Formula  Space group  System  Method  Result
Ni$_3$NbO$_6$  Pbcn  -  ML-r2SCAN+U+rVV10  valence-band hole effective mass 4.5 m₀
Ti$_8$Si$_2$Ge$_3$  Pmmn  (001)-oriented surface  ML-DFT (r2SCAN)  DFT-r2SCAN adsorption energy of atomic nitrogen -2.61 eV